Machine-learning estimates for materials that may not exist.

| Crystal | Space group | Method | Hole effective mass mh* [m₀] |
|---|---|---|---|
| orthorhombic ZrCuNi2N2O10 | Pmm2, no. 25 | ML-r2SCAN+U | 5.0 |
| monoclinic HfZrSn2Se6 | P21/m, no. 11 | ML-r2SCAN+rVV10 | 0.58 |
| Ag2ZrSi4O11 | C2/c | ML-r²SCAN | 9.2 |
| orthorhombic SmInS3 | Pmc21, no. 26 | ML-r²SCAN | 1.22 |
| trigonal BaY6Be3Ga2O16 | P31, no. 144 | ML-r²SCAN | 5.0 |
| trigonal NaTl3Mg2F8 | P-3m1, no. 164 | ML-r²SCAN | 3.23 |
| NaZnMoF6 | P-31c | ML-r2SCAN+U | 24.9 |
| C16H13ICl2O | P-1 | ML-r2SCAN+rVV10 | 7.8 |
| tetragonal RbTcO4 (rubidium pertechnetate) | I41/a, no. 88 | ML-r²SCAN | 10.7 |
| Cs3Fe2(AsO4)3 | P21/c | ML-r2SCAN+U | 17.2 |
| monoclinic SrAg3GaSe4 | C2/m, no. 12 | ML-r²SCAN | 0.54 |
| monoclinic Ce4Be3NiBr24 | C2/m, no. 12 | ML-r2SCAN+U+rVV10 | 6.1 |
| monoclinic RbGa3F8 | P2/m, no. 10 | ML-r2SCAN+rVV10 | 3.5 |
| cubic Cs2KMoCl6 | Fm-3m, no. 225 | ML-r2SCAN+U+rVV10 | 4.1 |
| Cs2LiCrBr6 | P-3m1 | ML-r2SCAN+U+rVV10 | 2.27 |
| BiMgGaS4 | P4/nnc | ML-r2SCAN+rVV10 | 0.94 |